Machine-learning estimates, not calculations

Crystal  Space group  System  Theory  Remark  Result
C  Fd-3m  Al on C's site next to interstitial vanadium (V, which isn't a vacancy)  surrogate HSE06  -  association energy for (Al_C–vanadium_i)^{+} formed from Al_C^{-} + vanadium_i^{2+} (positive = bound) 3.07 eV
sapphire (Al2O3)  -  Nb_Al-C_i complex  ML-estimated HSE06  -  defect-pair binding energy for Nb_Al(+1) + C_i(+1) → Nb_Al–C_i(+2) 0.94 eV
monoclinic ZrO2  -  Te on O's site next to interstitial Na  estimated HSE06  shallow levels aren't counted  position of the +7/+5 level above the VBM 0.51 eV
cubic BN  -  K_B substitutional defect next to Cd on the B sublattice  ML-estimated HSE06  -  stabilization energy of the pair in Cd_B(0) + K_B(+2) → Cd_B–K_B(+2) 1.41 eV
Y3Al5O12  -  Cr interstitial with charge +1, garnet  ML-r2SCAN  -  rate-limiting migration barrier 0.57 eV
3C-SiC  F-43m  Ag on Si's site next to interstitial O  estimated HSE06  -  energy lowering upon pairing, Ag_Si(0) + O_i(+1) → Ag_Si–O_i(+1) 0.98 eV
monoclinic HfO2  P21/c  single Li atom replacing Hf with one N atom in place of a host O atom as its nearest neighbour  estimated HSE06  shallow levels aren't counted  ε(+4/+2) above the valence band maximum 1.18 eV
HfZrO4  Pc  one Ge atom in place of a host Hf atom as a nearest neighbour of La at a site normally held by Zr, an ordered alloy  surrogate HSE06  -  neutral-state association energy 0.69 eV
β-Ga2O3  -  nearest-neighbour configuration of one O atom in an interstitial position and a single K interstitial  ML-estimated HSE06  -  energy lowering upon pairing, K_i(+1) + O_i(-2) → K_i–O_i(-1) 1.57 eV
MgO  Fm-3m  interstitial Cl and Li substituting for Mg side by side  estimated HSE06  -  binding energy (positive if they attract) (Li_Mg(-1) + Cl_i(0) → Li_Mg–Cl_i(-1)) 0.58 eV
quartz-type GeO2  -  0 state of interstitial C  ML-r2SCAN  -  migration barrier 2.34 eV
2H-molybdenum disulphide  -  Li interstitial paired with a vanadium interstitial  ML-predicted DFT-HSE06  shallow levels aren't counted  triple donor level (3+/2+) above Ev 0.41 eV
β-Si3N4  -  nearest-neighbour pair of a single C interstitial and Ag occupying one Si site  ML-estimated HSE06  -  binding energy associated with Ag_Si(-2) + C_i(+1) → Ag_Si–C_i(-1) 2.91 eV
germanium  -  Sn-on-Ge substitution as a nearest neighbour of the N_i defect  ML-estimated HSE06  -  binding energy (positive if they attract) (Fermi level at the valence band's top) 0.22 eV
GaN  -  Cl_N–V_N pair with charge +3, wurtzite  ML-estimated r2SCAN  -  migration barrier 3.9 eV
α-quartz SiO2  -  Zn_Si-V_Si complex  ML-HSE06  shallow levels aren't counted  E(-4/-6) − E_VBM 6.17 eV
ZB GaAs  -  single Te atom replacing As immediately neighbouring Hf substituting for Ga  estimated HSE06  shallow levels aren't counted  transition level above valence band (+2/0) 1.21 eV
diamond cubic Si  -  Li on Si's site next to Zn on Si's site  surrogate HSE06  -  energy lowering upon pairing, Li_Si(0) + Zn_Si(0) → Li_Si–Zn_Si(0) 1.88 eV
wurtzite BeO  P63mc  Si on Be's site next to Sr on Be's site  estimated HSE06  -  binding energy of the pair in charge state 0 0.58 eV